ML-r2SCAN gives Y3Ge5 on ZnO(10-10) an interface energy of -2.72 J/m².
ML-r2SCAN gives the PtIn₂/GaP (001) interface an interface energy of 1.08 J/m².
ML-r2SCAN predicts that the Tl/InAlP₂ (001) interface has an interface energy of 0.70 J/m².
ML-r2SCAN gives Ni3Sn4 on AlN(10-10) an interface energy of 2.21 J/m².
ML-r2SCAN gives PdGa5 on Si(001) an interface energy of 0.67 J/m².
ML-r2SCAN gives the YGa₆/diamond (001) interface an interface energy of 3.69 J/m².
ML-r2SCAN predicts that the BeCu/InGaP₂ (001) interface has an interface energy of 1.04 J/m².
ML-r2SCAN predicts that the YGa₆/4H-SiC (0001) interface has an interface energy of 1.49 J/m².